Estimates, from a fitted model

# ML-estimated band gap [eV]; ML-estimated atomic volume [Å³]; ML-estimated formation enthalpy per atom [eV/atom]; ML-estimated rigidity modulus [GPa]; ML-estimated high-frequency permittivity
La1 N2 O1 Sb1 = 2.23 15.52 -1.29 52 6.5
InSb0.95As0.05 = 0.16 33.8 -0.16 22.4 15
Cd1 Cs1 Te3 Y1 = 1.82 37.0 -1.23 11.8 6.2
Be2.46Zn0.54P2 (P42/nmc) = 1.63 13.49 -0.47 70 9
Te0.05PbS0.95 = 0.45 26.5 -0.49 28.4 18
Br1 Na3 O4 W1 = 4.80 17.62 -2.19 17.8 2.7
GaP0.47N0.53 = 2.10 15.28 -0.52 79 7.4
CdSe0.5Te0.5 = 1.44 30.5 -0.60 15.1 6.7